Predictions of a model fitted to DFT (not calculations):

When rhombohedral ordered Ge0.75Sn0.25Cl2 (space group R-3m) is calculated with ML-r²SCAN+rVV10, the electron density-of-states effective mass is 1.00 mₑ.
We ran ML-r²SCAN+U on tetragonal Sc2YBa2HO6 (space group P4/nmm) and found that its electron density-of-states effective mass is 1.46 mₑ.
We ran ML-r²SCAN+rVV10 on orthorhombic AgYBaSeTe2 (space group Cmcm) and found that its electron density-of-states effective mass is 0.69 mₑ.
We ran ML-r²SCAN+rVV10 on monoclinic RbCsSiSe2S (space group C2/m) and found that its electron density-of-states effective mass is 1.47 mₑ.
When rhombohedral PbBe2InF8 (space group R-3) is calculated with ML-r²SCAN+U, the electron density-of-states effective mass is 2.67 mₑ.
We ran ML-DFT-r2SCAN on monoclinic BaSi5O11 (space group P2_1/c) and found that its electron density-of-states effective mass is 0.53 mₑ.
When orthorhombic Ga2Ni7O10 (space group Pcca) is calculated with ML-r²SCAN+U, the electron density-of-states effective mass is 0.36 mₑ.
When Na4Sr2TiP4 (space group Cc) is calculated with ML-DFT-r2SCAN, the electron density-of-states effective mass is 2.8 mₑ.
We ran ML-DFT-r2SCAN on monoclinic HgRbCsGe9Se9 (space group P2/c) and found that its electron density-of-states effective mass is 0.71 mₑ.
When tetragonal Nb3Ca2KO10 (space group P4/mmm) is calculated with ML-DFT-r2SCAN, the electron density-of-states effective mass is 0.90 mₑ.
We ran ML-DFT-r2SCAN on cubic CaBa2SeO6 (space group Fm-3m) and found that its electron density-of-states effective mass is 0.63 mₑ.
We ran ML-r²SCAN+rVV10 on monoclinic InTl2RbBr4 (space group P2/m) and found that its electron density-of-states effective mass is 0.53 mₑ.